Machine-learning estimates, not calculations

TaGe2 (0001) (P6_222)/KSmS2 (0001) (R-3m) interface; ML-predicted r2SCAN+rVV10 (remark: this method failed a lab check: work of separation); work of separation 0.29 J m⁻²